Machine-learning estimates for materials that may not exist.

Task: estimate the ML model of a dielectric-dependent hybrid+SOC result for the β-(AlxIn1−x)2O3 (x = 0.75)/β-(AlxGa1−x)2O3 (x = 0.375) interface, coherently strained to (010)-oriented β-In0.25Ga1.75O3 (remark: this method failed a lab check).
Answer: barrier height for holes going from the first layer to the second layer -0.3 eV